| Crystal | Symmetry | System | Method | Remark | Result |
|---|---|---|---|---|---|
| CsGa5S8 | P-42m, no. 111 | for T = 300 K | ML-r2SCAN | - | median mean free path (MFP) of heat-conducting phonons 20.2 nm |
| La2In4CrSn3 | P-4m2, no. 115 | - | ML-r2SCAN | - | wavelength of the dip in reflectivity 483 nm |
| NaBaYS3 | Cmcm, no. 63 | - | ML-r²SCAN shifted to the HSE06 gap | - | refractive index nc at 589 nm 2.29 |
| YAgSe2 | P21/c, no. 14 | - | ML-r2SCAN | - | mdh* 0.69 m0 |
| Pr6Y12GaSn3Pt9 | P4/mmm, no. 123 | - | ML-r2SCAN | - | optical reflectivity R at 450 nm 43.6 % |
| Zr4Rh2Sc5 | P2/m | - | ML-r2SCAN | - | D(EF) 0.98 per eV per atom |
| Cu3Al8Zn | R3m, no. 160 | - | ML-r2SCAN | - | average volume per atom 15.5 Å³ per atom |
| TbCoTe4 | Cmcm, no. 63 | - | ML-r2SCAN | probably metallic, and in good metals electrons carry most of the heat | κph,min 0.382 W/m-K |
| amorphous MoSi (atomic ratio Mo:Si = 18:82, 2.281 g/cc) | - | - | ML-r²SCAN+rVV10 | a learned potential made the glass | average bond distance 2.300 Å |
| Ba2SrSn2As4 | C2/m, no. 12 | - | ML-r²SCAN+rVV10 | - | atomization energy per atom with SOC 3.74 eV/atom |
| NaCaPbCl5 | P1 | - | ML-r²SCAN+rVV10 | - | E_coh 3.72 eV/atom |
| Hf2Co2Mg | P4/mbm | - | ML-r2SCAN | - | unscreened Drude plasma energy 2.81 eV |